Machine-learning estimates, not calculations

Q: What does ML-predicted HSE06 give for Mn at an interstitial site next to Re occupying one Ca site in CaF2 (Fm-3m)?
A: The binding energy, neutral complex from neutral partners is 1.59 eV.

Q: What does ML-estimated HSE06 give for the nearest-neighbour configuration of the F-on-O substitution and a single C atom replacing La in A-type La2O3?
A: The binding energy associated with C_La(+2) + F_O(+1) → C_La–F_O(+3) is 0.32 eV.

Task: estimate the ML-estimated HSE06 result for a complex of a F_O substitution and silicon replacing a zirconium atom in HfZrO4 (Pc) (an ordered alloy).
Answer: neutral complex dissociation energy 0.71 eV

Q: What does ML-predicted HSE06 give for Hf substituting for W next to Ta in place of one W atom in 2H-WSe2?
A: The fixed-charge binding energy (q = -2) is -0.45 eV.

Q: What does ML-predicted HSE06 give for the Si_Al-W_La complex in rhombohedral LaAlO3?
A: The binding energy of the pair in charge state +1 is 0.09 eV.

Q: What does estimated HSE06 give for interstitial Cr next to interstitial N in monoclinic ZrO2?
A: The energy gain upon Cr_i(+2) + N_i(+2) → Cr_i–N_i(+4) is -0.21 eV.

Q: What does estimated HSE06 give for a nearest-neighbor pair of a copper atom at an interstitial site and sulfur replacing a silicon atom in c-Si?
A: The complex binding energy, S_Si(0) + Cu_i(+1) → S_Si–Cu_i(+1) is 0.94 eV.

Task: estimate the ML-estimated HSE06 result for the first-neighbour pair formed by a single K interstitial and the H_i defect in monoclinic HfO2 (P21/c).
Answer: binding energy of the +2 complex -0.07 eV

Task: estimate the surrogate HSE06 result for substitutional Nb on the Si site immediately neighbouring substitutional C on the N site in sinoite (Si2N2O).
Answer: reaction energy gain for C_N(-1) + Nb_Si(+1) → C_N–Nb_Si(0) 1.43 eV

Q: What does ML-estimated HSE06 give for F substituting for O next to an extra, interstitial C atom in alpha-quartz SiO2 (P3221)?
A: The binding energy of the +3 complex is -1.68 eV.

Task: estimate the ML-HSE06 result for the B_Sn-Y_Sn pair in rutile SnO2.
Answer: Fermi-level-dependent binding energy at the valence band's top 1.2 eV

Q: What does ML-estimated HSE06 give for Br on O's site next to Mg on Ga's site in monoclinic Ga2O3?
A: The energy lowering upon pairing, Br_O(+1) + Mg_Ga(0) → Br_O–Mg_Ga(+1) is 0.39 eV.

Task: estimate the ML-predicted HSE06 result for nitrogen at an arsenic site beside substitutional lithium on the gallium sublattice in zinc-blende GaAs (F-43m).
Answer: pair binding energy at total charge 0 0.67 eV

Task: estimate the ML-HSE06 result for the Be_Zn-Mn_Zn pair in zinc-blende ZnSe (F-43m).
Answer: binding energy of the complex formed via Be_Zn(0) + Mn_Zn(0) → Be_Zn–Mn_Zn(0) 0.11 eV

Task: estimate the ML-HSE06 result for Cl at a P site next to interstitial N in 3C-GaP.
Answer: neutral binding energy 1.75 eV

Task: estimate the estimated HSE06 result for a single Mo atom replacing Ga and Te on the As sublattice side by side in CuAu-I ordered InGaAs2 (P-4m2) (an ordered alloy).
Answer: complex binding energy, Mo_Ga(+1) + Te_As(+1) → Mo_Ga–Te_As(+2) -0.22 eV

Task: estimate the surrogate HSE06 result for the nearest-neighbour pair of one Cu atom in an interstitial position and O at an interstitial site in bixbyite Y2O3.
Answer: pair binding energy (Cu_i(+2) + O_i(+1) → Cu_i–O_i(+3)) -0.04 eV

Q: What does ML-estimated HSE06 give for one N atom in place of a host O atom and the As_Ti substitutional defect side by side in anatase TiO2 (I41/amd)?
A: The pair binding energy for a Fermi level at the conduction band's bottom is 0.24 eV.

Q: What does ML-HSE06 give for a single Sn atom replacing B in the first coordination shell of the Mg-on-B substitution in cubic BN?
A: The neutral complex dissociation energy is 5.38 eV.

Task: estimate the surrogate HSE06 result for the nearest-neighbour pair of the V_Zn defect and the La_Zn substitutional defect in wurtzite ZnO.
Answer: binding energy (positive if they attract) (La_Zn(+1) + v_Zn(0) → La_Zn–v_Zn(+1)) 0.87 eV

Task: estimate the ML-estimated HSE06 result for the 1NN complex of the Y_Zr substitutional defect with substitutional In on the Si site in zircon, ZrSiO4.
Answer: binding energy for In_Si(0) + Y_Zr(-1) → In_Si–Y_Zr(-1) 0.08 eV

Q: What does surrogate HSE06 give for K on Si's site next to interstitial C in β-Si3N4 (P63/m)?
A: The binding energy (positive if they attract) (K_Si(-1) + C_i(0) → K_Si–C_i(-1)) is 3.15 eV.

Q: What does ML-estimated HSE06 give for a single S vacancy directly beside La substituting for W in bulk 2H-WS2?
A: The binding energy with pair and constituents neutral is 1.25 eV.

Task: estimate the ML-predicted HSE06 result for one Li atom in place of a host Ga atom paired with Cu occupying one Ga site at nearest-neighbour distance in wurtzite GaN.
Answer: binding energy evaluated at the valence band's top 0.88 eV

Task: estimate the ML-HSE06 result for F at a P site paired with Se at a P site in zinc-blende InP.
Answer: pair binding energy (F_P(0) + Se_P(+1) → F_P–Se_P(+1)) 0.48 eV

Q: What does ML-HSE06 give for Zr substituting for Al and a single Hf atom replacing Al side by side in theta-Al2O3?
A: The binding energy (positive if they attract) (Fermi level at the valence band's top) is -0.43 eV.

Task: estimate the surrogate HSE06 result for a nearest-neighbor pair of sulfur in place of one oxygen atom and a Cl_O substitution in bixbyite In2O3 (Ia-3).
Answer: pair binding energy for a Fermi level at mid-gap -0.38 eV

Q: What does surrogate HSE06 give for the nearest-neighbour configuration of Sc on the Sr sublattice and Cl at an interstitial site in tetragonal SrTiO3 (I4/mcm)?
A: The energy released by the reaction Sc_Sr(+1) + Cl_i(+1) → Sc_Sr–Cl_i(+2) is 0.26 eV.

Q: What does surrogate HSE06 give for the Li_i defect in the first coordination shell of the Ti_Al substitutional defect in wurtzite AlN (P63mc)?
A: The complex binding energy, Ti_Al(-1) + Li_i(+1) + e⁻ → Ti_Al–Li_i(-1) is 1.26 eV.

Q: What does ML-estimated HSE06 give for an interstitial Na atom next to a single Al atom replacing Ge in rutile GeO2?
A: The charge-neutral pair binding energy is 4.03 eV.

Task: estimate the surrogate HSE06 result for S on Ge's site next to interstitial Na in germanium.
Answer: binding energy with pair and constituents neutral 0.65 eV

Q: What does surrogate HSE give for a N substitutional complexed with vanadium in an interstitial position in cubic diamond (carbon)?
A: The binding energy (positive if they attract) (between neutral defects) is 3.8 eV.